Estimates for ideal, clean interfaces

film of Co<sub>2</sub>AlSi<sub>2</sub> (11-20) [P-3m1] on KO (110) [Cmce] / ML-estimated r2SCAN+rVV10 (remark: this method failed a lab check: work of separation) / W<sub>sep</sub>: 1.17 J/m2